Surrogate-model predictions

We ran ML-predicted HSE06 on a Na–B defect pair ($\mathrm{Na_{i}}$–$\mathrm{B_{W}}$) in tungstenite (tungsten(IV) sulfide) (P6$_{3}$/mmc, No. 194) and found that its pairing energy ($\mathrm{B_{W}}$′′′ + $\mathrm{Na_{i}}^{•}$ → ($\mathrm{B_{W}}$-$\mathrm{Na_{i}}$)′′, positive if bound) is 1.74 eV.

We ran ML-estimated HSE06 on a P–Nb defect pair ($\mathrm{P_{O}}$–$\mathrm{Nb_{Ti}}$) in rutile titanium(IV) oxide (P4$_{2}$/mnm, No. 136) (remark: shallow levels aren't counted) and found that its (0/−) CTL above the VBM is 3.24 eV.

When a N–Lu defect pair ($\mathrm{N_{i}}$–$\mathrm{Lu_{Hf}}$) in polar orthorhombic hafnium(IV) oxide (Pca2$_{1}$, No. 29) is calculated with estimated HSE06 (remark: shallow levels aren't counted), the (2+/+) CTL above the VBM is 1.37 eV.

We ran surrogate HSE06 on a Sb–O defect pair ($\mathrm{Sb_{Si}}$–$\mathrm{O_{Si}}$) in 4H-carborundum (P6$_{3}$mc, No. 186) (remark: shallow levels aren't counted) and found that its (0/−) CTL above the VBM is 2.6 eV.

We ran ML-predicted HSE06 on C on O's site next to P on Ga's site in beta-Ga2O3 (C2/m) (remark: shallow levels aren't counted) and found that its (+/0) CTL above the VBM is 2.87 eV.

When a Zn–Nb defect pair ($\mathrm{Zn_{Cu}}$–$\mathrm{Nb_{Cu}}$) in cubic red copper oxide (Cu$_{2}$O) (Pn$\bar{3}$m, No. 224) is calculated with ML-HSE06, the pairing energy ($\mathrm{Nb_{Cu}}^{•}$ + $\mathrm{Zn_{Cu}}^{•}$ → ($\mathrm{Nb_{Cu}}$-$\mathrm{Zn_{Cu}}$)$^{••}$, positive if bound) is -0.12 eV.

When interstitial N ($\mathrm{N_{i}}$) diffusion in monoclinic aluminum(III) oxide (Al$_{2}$O$_{3}$) (C2/m, No. 12) (θ-phase, charge state +3) is calculated with ML-r2SCAN, the migration barrier is 1.22 eV.

We ran estimated HSE06 on F on N's site next to Hf on Si's site in Si2N2O (Cmc21) and found that its pairing energy ($\mathrm{F_{N}}^{••}$ + $\mathrm{Hf_{Si}}^{×}$ → ($\mathrm{F_{N}}$-$\mathrm{Hf_{Si}}$)$^{••}$, positive if bound) is 0.82 eV.

When a Cr–Bi defect pair ($\mathrm{Cr_{i}}$–$\mathrm{Bi_{Si}}$) in c-elemental silicon is calculated with ML-predicted HSE06, the pairing energy ($\mathrm{Bi_{Si}}^{•}$ + $\mathrm{Cr_{i}}^{•}$ → ($\mathrm{Bi_{Si}}$-$\mathrm{Cr_{i}}$)$^{••}$, positive if bound) is -0.31 eV.

When a N–H defect pair ($\mathrm{N_{i}}$–$\mathrm{H_{i}}$) in diamond-cubic germanium (Fd$\bar{3}$m, No. 227) is calculated with surrogate HSE06, the pairing energy ($\mathrm{H_{i}}^{•}$ + $\mathrm{N_{i}}$′ → ($\mathrm{H_{i}}$-$\mathrm{N_{i}}$)$^{×}$, positive if bound) is 2.24 eV.

We ran estimated HSE06 on a Cl–Ag defect pair ($\mathrm{Cl_{N}}$–$\mathrm{Ag_{B}}$) in cubic boron nitride and found that its pairing energy (neutral pair from neutral constituents, positive if bound) is 9.48 eV.

When a N–Be defect pair ($\mathrm{N_{Ga}}$–$\mathrm{Be_{Ga}}$) in alpha-gallium mononitride is calculated with estimated HSE06, the pairing energy (neutral pair from neutral constituents, positive if bound) is 2.19 eV.

We ran surrogate HSE06 on a Na–As defect pair ($\mathrm{Na_{Zn}}$–$\mathrm{As_{O}}$) in wurtzite zinc monoxide (P6$_{3}$mc, No. 186) (remark: shallow levels aren't counted) and found that its (−/2−) CTL above the VBM is 2.46 eV.

When a H–Ca defect pair ($\mathrm{H_{i}}$–$\mathrm{Ca_{Ga}}$) in monoclinic indium gallium zinc oxide (InGaZnO$_{4}$) (P2/m, No. 10) (ordered alloy phase) is calculated with ML-estimated HSE06, the pairing energy (E$_{F}$ at the CBM, positive if bound) is 0.74 eV.

We ran surrogate HSE06 on Sc on Zr's site next to interstitial Be in monoclinic ZrO2 (P21/c) (remark: shallow levels aren't counted) and found that its (2+/+) CTL above the VBM is 0.17 eV.

When a Na–Ga defect pair ($\mathrm{Na_{Al}}$–$\mathrm{Ga_{Al}}$) in rhombohedral lanthanum aluminium oxide is calculated with ML-estimated HSE06, the pairing energy ($\mathrm{Ga_{Al}}^{×}$ + $\mathrm{Na_{Al}}^{×}$ → ($\mathrm{Ga_{Al}}$-$\mathrm{Na_{Al}}$)$^{×}$, positive if bound) is 0.13 eV.

We ran ML-predicted HSE06 on B on Al's site next to Cl on N's site in wurtzite AlN (P63mc) and found that its pairing energy (E$_{F}$ at the CBM, positive if bound) is 1.59 eV.

When a Cl–W defect pair ($\mathrm{Cl_{i}}$–$\mathrm{W_{In}}$) in bixbyite diindium trioxide is calculated with ML-predicted HSE06, the pairing energy (E$_{F}$ at the CBM, positive if bound) is -0.29 eV.

When a B–As defect pair ($\mathrm{B_{Si}}$–$\mathrm{As_{O}}$) in alpha-quartz silicon(IV) oxide is calculated with ML-predicted HSE06 (remark: shallow levels aren't counted), the (2+/+) CTL below the CBM is 6.4 eV.

We ran ML-estimated HSE06 on a S–Ru defect pair ($\mathrm{S_{C}}$–$\mathrm{Ru_{C}}$) in diamond (carbon) (remark: shallow levels aren't counted) and found that its (−/2−) CTL above the VBM is 4.88 eV.

When Ga migration by the vacancy mechanism in La2O3 (P-3m1) (hexagonal, on O's site, paired with a vacancy of O, charge -1) is calculated with ML-predicted r2SCAN, the migration barrier is 2.56 eV.

We ran ML-estimated HSE06 on a Fe–Ti defect pair ($\mathrm{Fe_{i}}$–$\mathrm{Ti_{Ga}}$) in zinc-blende gallium monoarsenide (remark: shallow levels aren't counted) and found that its (+/0) CTL above the VBM is 0.87 eV.

We ran ML-HSE06 on a N–Ga defect pair ($\mathrm{N_{As}}$–$\mathrm{Ga_{B}}$) in c-boron monoarsenide and found that its pairing energy (E$_{F}$ at the VBM, positive if bound) is 0.77 eV.

When a K–Cd defect pair ($\mathrm{K_{i}}$–$\mathrm{Cd_{Si}}$) in β-trisilicon tetranitride is calculated with estimated HSE06, the pairing energy ($\mathrm{Cd_{Si}}$′ + $\mathrm{K_{i}}^{•}$ → ($\mathrm{Cd_{Si}}$-$\mathrm{K_{i}}$)$^{×}$, positive if bound) is 1.03 eV.

When interstitial Mn ($\mathrm{Mn_{i}}$) diffusion in trigonal germanium(IV) oxide (GeO$_{2}$) (P3$_{1}$21, No. 152) (α-quartz, charge state +1) is calculated with estimated r2SCAN, the migration barrier is 0.33 eV.

When the vanadium interstitial adjacent to a substitutional Na impurity at the Mg site in cubic magnesium monoxide (MgO) (Fm$\bar{3}$m, No. 225) is calculated with ML-predicted HSE06 (remark: shallow levels aren't counted), the (+/0) CTL above the VBM is 4.43 eV.

When a Zn–Nb defect pair ($\mathrm{Zn_{Ga}}$–$\mathrm{Nb_{In}}$) in CuAu-I ordered InGaAs$_{2}$ (ordered alloy phase) is calculated with ML-HSE06, the pairing energy (E$_{F}$ at the CBM, positive if bound) is 0.07 eV.

When interstitial Zr ($\mathrm{Zr_{i}}$) diffusion in cubic aluminium arsenide (AlAs) (F$\bar{4}$3m, No. 216) (zinc-blende, charge state 0) is calculated with ML-estimated r2SCAN, the migration barrier is 1.86 eV.

We ran ML-HSE06 on a vacancy of O next to interstitial Fe in HfSiO4 (I41/amd) and found that its pairing energy ($\mathrm{V_{O}}$′ + $\mathrm{Fe_{i}}^{×}$ → ($\mathrm{V_{O}}$-$\mathrm{Fe_{i}}$)′, positive if bound) is 1.92 eV.

When interstitial Cu ($\mathrm{Cu_{i}}$) diffusion in cubic yttrium sesquioxide (Y$_{2}$O$_{3}$) (Ia$\bar{3}$, No. 206) (bixbyite, charge state -1) is calculated with surrogate r2SCAN, the migration barrier is 1.16 eV.